Surrogate-model predictions

* P63/mmc YSF(0001) on P-3m1 La2O3(0001): ML-estimated r2SCAN+rVV10 W_sep 1.3 J m-2
* Bi2Ir2O7(111) (Fd-3m) covered by Y2C(0001) (R-3m): ML-estimated r2SCAN+rVV10 W_sep 5.2 J m-2
* Cmcm ZrSi2(010) on I41/a SrWO4(112): ML-estimated r2SCAN+rVV10 (remark: this method failed a lab check: work of separation) W_sep 1.5 J m-2
* Ge2ON2(100) (Cmc2_1) covered by BN(0001) (P6_3/mmc): ML-estimated r2SCAN+rVV10 W_sep 0.4 J m-2